Read every value below as a machine-learned estimate of what the stated method would give, not as a calculation or measurement. Some random noise has been added.

Q: What is the estimated r²SCAN segregation energy for a single N atom replacing Si at the junction of NiSb and Si (001) (remark: an idealized interface)? A: about -1.81 eV.
In the case of the TiGe2/Si (111) interface with a single Zn atom replacing Si (remark: an idealized interface), the energy of segregation (dopant at the optimal interface site minus dopant in the semiconductor) from estimated r²SCAN is -1.9 eV.
The estimated r²SCAN prediction for the dopant segregation energy of Mg occupying one Si site at the Nb/Si (001) interface (remark: an idealized interface) is about -2.1 eV.
Applied to an extra Nb atom between lattice sites in the interfacial region of Ca0.8Ge0.2O1.2/SiGe (001) (remark: an idealized interface; a learned potential made the glass), estimated r²SCAN gives the interfacial dopant segregation energy as about -0.4 eV.
Note on interstitial Co at the interface that SiGe (001) forms with Pd3Pb (remark: an idealized interface): segregation energy (final minus initial energy as the dopant leaves the semiconductor interior for the best interface site) with estimated r²SCAN is -1.8 eV.
The estimated r²SCAN number for the best-site segregation energy of As substituting for Si in the interfacial region of Ru (hcp)/Si (110) (remark: an idealized interface) is -1.0 eV.
If estimated r²SCAN is used for the Au_i defect located at the Si (110)/IrGa boundary (remark: an idealized interface), the resulting segregation energy (energy change on moving the dopant from inside the semiconductor to its most stable interface site) is -2.1 eV.
Evaluating the segregation energy (energy change on moving the dopant from inside the semiconductor to its most stable interface site) for a substitutional Be atom at the interface between YGe (CrB type) and Si (110) (remark: an idealized interface) with estimated r²SCAN gives -2.0 eV.
Next is the Ru_i defect at the Si (110) face beneath a layer of TiCu2Al (remark: an idealized interface), where estimated r²SCAN puts the bulk-to-interface transfer energy (dopant energy at the best interface site minus that in the semiconductor) at -2.06 eV.
This section concerns the WGe2 (MoSi2 type)/Si (110) heterointerface hosting Ta at an interstitial site (remark: an idealized interface), whose interfacial dopant segregation energy in estimated r²SCAN is about -1.71 eV.
Note on the Mg_Si substitutional defect at the plane of contact between Au2Ga and Si (110) (remark: an idealized interface): segregation energy per dopant atom with estimated r²SCAN is about -2.3 eV.
Going by estimated r²SCAN, the minimum segregation energy (interface minus semiconductor interior, at the most favourable site) for a single H interstitial at the junction of Ti and SiGe (001) (remark: an idealized interface) should be -1.52 eV.
According to estimated r²SCAN, the best-site segregation energy for the Pd interstitial at the Cr3Si/Si (001) interface (remark: an idealized interface) equals about -1.45 eV.
Note on a substitutional Te atom at the plane of contact between ScSi and Ge (110) (remark: an idealized interface): best-site segregation energy with estimated r²SCAN is -2.68 eV.
Entry for Al occupying one Si site at the interface of CuTe on Si (001) (remark: an idealized interface): estimated r²SCAN dopant segregation energy = about -1.63 eV.
The estimated r²SCAN data give the dopant segregation energy (best interface site relative to the semiconductor interior, negative if the interface is preferred) for the S_Ge substitutional defect located at the Ge (001)/TiAl3 boundary (remark: an idealized interface) as -2.0 eV.
For Si occupying one Ge site at the interface that Ge (001) forms with Al2Si2O7 (remark: an idealized interface; a learned potential made the glass), the segregation energy expected from estimated r²SCAN is -2.9 eV.
The short answer is that the estimated r²SCAN segregation energy (negative when the best interface site is more stable than a site inside the semiconductor) for a single W interstitial at the interface of Al0.8Y0.2O1.5 on Ge (001) (remark: an idealized interface; a learned potential made the glass) is -2.1 eV.
